# ML estimates for known or invented materials (not calculations)

[ML-r2SCAN] a-TiSiYON (30.6 at.% Ti, 3.8 at.% Si, 3.8 at.% Y, 35.8 at.% O and 25.9 at.% N) (remark: a learned potential made the glass): zero-frequency dielectric constant = 30
[ML-r2SCAN] a-Te-Ga-Si (18 at.% Ga and 11 at.% Si, balance Te) (remark: a learned potential made the glass): zero-frequency dielectric constant = 18
[ML-r2SCAN] a-SiHfMgON (18.9 at.% Si, 12.9 at.% Hf, 3.1 at.% Mg, 61.8 at.% O and 3.3 at.% N) (remark: a learned potential made the glass): zero-frequency dielectric constant = 9
[ML-r2SCAN] glassy Si–Ca–Ta–O–N (16.5 at.% Si, 15.7 at.% Ca, 7.1 at.% Ta, 49.2 at.% O and 11.5 at.% N) (remark: a learned potential made the glass): zero-frequency dielectric constant = 11
[ML-r2SCAN] amorphous zinc gallium titanium oxide (Zn₀.₅₁Ga₀.₃₆Ti₀.₁₃O₁.₃₁) (remark: a learned potential made the glass): zero-frequency dielectric constant = 14
[ML-r2SCAN] a-Si-Al-H-N (36 at.% Al, 11 at.% H and 9 at.% N, balance Si, 2.603 g/cc) (remark: a learned potential made the glass): zero-frequency dielectric constant = 17
[ML-r2SCAN] amorphous titanium lanthanum niobium oxide (Ti₀.₄₄La₀.₃Nb₀.₂₆O₁.₉₈) (remark: a learned potential made the glass): zero-frequency dielectric constant = 26
[ML-r2SCAN] amorphous zinc gallium oxide (Zn₀.₅₄Ga₀.₄₆O₁.₂₃) (remark: a learned potential made the glass): zero-frequency dielectric constant = 12
[ML-r2SCAN] amorphous zinc aluminum indium oxide (Zn₀.₄₂Al₀.₃₁In₀.₂₇O₁.₂₉) (remark: a learned potential made the glass): zero-frequency dielectric constant = 12
[ML-r2SCAN] amorphous barium gallium oxide (Ba₀.₅₆Ga₀.₄₄O₁.₂₂) (remark: a learned potential made the glass): zero-frequency dielectric constant = 14
[ML-r2SCAN] a-Te-Ge-Sb-Ga (29 at.% Ge, 17 at.% Sb and 7 at.% Ga, balance Te) (remark: a learned potential made the glass): zero-frequency dielectric constant = 32
[ML-r2SCAN] amorphous barium yttrium silicon oxide (Ba₀.₆₇Y₀.₂₅Si₀.₀₈O₁.₂₀₅) (remark: a learned potential made the glass): zero-frequency dielectric constant = 17